These calculated values have been blurred a little, so none is exact

| crystal | symmetry | case | method | remark | result |
|---|---|---|---|---|---|
| bixbyite In₂O₃ | Ia3̄ | nitrogen-hydrogen pair (N_O–Hᵢ) | approximate HSE06 hybrid DFT | N_O–H_i(+4) may not be converged | transition level ε(4+/3+) measured from the VBM 0.92 eV |
| HfO2 | Pca21 | La on Hf's site next to interstitial H | approximate HSE06 hybrid DFT | - | association energy for neutral pair from neutral constituents (energy released on pairing) 4.93 eV |
| α-Al₂O₃ | R3̄c | carbon-vacancy pair (C_O–V_O) | approximate HSE06 hybrid DFT | the host may rearrange around C_O–v_O(-2); the host may rearrange around C_O–v_O(-3); a lower state of C_O–v_O(-3) may be missing | transition level ε(2−/3−) measured from the VBM 8.18 eV |
| 2H-WSe₂ | - | phosphorus-vacancy pair (P_Se–V_W) | approximate HSE06 hybrid DFT | P_Se–v_W can rearrange into a lower defect | association energy for P_Se′ + V_W′ ⇌ (P_Se-V_W)′′ (energy released on pairing) -0.17 eV |
| beta-Si3N4 | P63/m | Mg on Si's site next to a vacancy of N | approximate HSE06 hybrid DFT | - | association energy for neutral pair from neutral constituents (energy released on pairing) 4.72 eV |
| GaN | P63mc | In migration by the vacancy mechanism, wurtzite, on Ga's site, paired with a vacancy of Ga, charge -3 | approximate HSE06 hybrid DFT | - | migration energy in the (0 0 1) plane 2.22 eV |
| wurtzite AlN | - | hafnium-sulfur pair (Hf_Al–S_N) | approximate HSE06 hybrid DFT | - | association energy for Hf_Al• + S_N• ⇌ (Hf_Al-S_N)•• (energy released on pairing) -1.05 eV |
| ordered Hf₀.₅Zr₀.₅O₂ | Pc | vacancy-hydrogen pair (V_Hf–Hᵢ), alloy with ordered site occupancy | approximate HSE06 hybrid DFT | the host may rearrange around v_Hf–H_i(0); v_Hf(0) can rearrange into a lower defect; the host may rearrange around v_Hf(0); v_Hf can rearrange into a lower defect | association energy for neutral pair from neutral constituents (energy released on pairing) 4.57 eV |